Estimated by a model fitted to DFT

{"compound": "hexagonal Cr₂AlC(0001) on a triclinic Mg₂V₂O₇(001) substrate", "method": "ML-predicted r2SCAN+rVV10", "remark": "this method failed a lab check: work of separation", "interface separation energy [J/m2]": 1.93}